Machine-learning estimates for possibly hypothetical materials (not calculations).

| Crystal | Space group | Case | Functional | Result |
|---|---|---|---|---|
| Sn₉H₁₃BrN₂O₂ | P1̄, no. 2 | - | ML-r2SCAN + spin-orbit coupling | SOC-corrected r2SCAN band gap 1.64 eV |
| Se₅H₆MnN₂O₆ | P2₁/c, no. 14 | - | ML-r2SCAN+U+rVV10 | energy offset of the next same-spin conduction band 0.00 eV |
| Y₁₂Ag₃Sn₁₂Ir₅Au₃ | R3m, no. 160 | - | ML-r2SCAN | density ρ 8.75 g cm⁻³ |
| BaMg14CoO16 | P4/mmm | at 300 K | ML-r2SCAN+U | phonon thermal conductivity for a grain size of 100 nm 4.4 W m-1 K-1 |